All results below come from a machine-learned surrogate that estimates what the named method would give; none is a calculation or measurement. Some random noise has been added.

ML-r²SCAN interface segregation energy for substitutional carbon on the Si site at the buried interface of Ti2In5-covered Si (001) (remark: an idealized interface): -0.7 eV.
The predicted relaxed adhesion energy (work per area to split the interface, minimized over which surface keeps the impurity) for the Cr (110)/bixbyite-structured Y2O3 (110) junction incorporating 7.6 atoms/nm² of nitrogen (remark: not checked against measurements), using ML-r²SCAN, is 1.0 J/m².
Our ML-r2SCAN+rVV10 estimate of the relaxed work of adhesion for an overlayer of Sb (0001) on C-terminated ζ-Fe2N-structured W2C (110) with 13.4 atoms/nm² of boron at the buried interface (remark: this method has passed no lab check, and failed one on pairs that react) is 0.7 J/m².
Question: For Ag (111)/Ta-terminated TaN (0001) (ε-TaN type) with manganese at 1/4 monolayer coverage between film and substrate (remark: this method has passed no lab check, and failed one on pairs that react), what is the work of adhesion (energy per area to part the interface into relaxed surfaces, leaving the impurity where the energy is lower) in ML-r2SCAN+rVV10? Answer: 3.3 J/m².
The ML-r²SCAN result for the bulk-to-interface segregation energy of the Ni_i defect at an interface site in the ZrSi2/Ge (110) stack (remark: an idealized interface) is about -2.8 eV.
Note that the ML-r²SCAN dopant segregation energy (positive if the dopant prefers the semiconductor interior to every interface site) for the Nb3Ge/Si (001) heterointerface hosting aluminum on the Si sublattice (remark: an idealized interface) is about -1.4 eV.
For the Pd (001)/C-terminated tungsten carbide-structured WC (0001) boundary decorated with 5.7e14 atoms/cm² of chlorine (remark: not checked against measurements), the interfacial work of separation (both surfaces relaxed, impurity retained by the one that binds it more strongly) expected from ML-r²SCAN is 1.43 J/m².
When an interface between TiAl3 and Ge (111) containing an extra carbon atom between lattice sites (remark: an idealized interface) is treated with ML-r²SCAN, the dopant segregation energy is -2.4 eV.
For reference, the ML-HSE06 interstitial trapping energy for a single sodium interstitial held at the vacancy-centred Ge4V cluster in diamond cubic Si (Fd-3m) (remark: all defects neutral) is 2.1 eV.
ML-r²SCAN | the Au (111)/TiO2-terminated cubic perovskite-structured SrTiO3 (001) interface after the addition of hydrogen at 13.2 atoms per nm² (remark: not checked against measurements) | work of separation (relaxed, with the impurity staying on whichever surface gives the lower energy) | 0.3 J/m²
At the ML-r²SCAN level, the bulk-to-interface segregation energy for a single arsenic atom replacing Si at the plane of contact between Sn0.6Zn0.4O1.6 and Si (001) (remark: an idealized interface; a learned potential made the glass) is -0.9 eV.
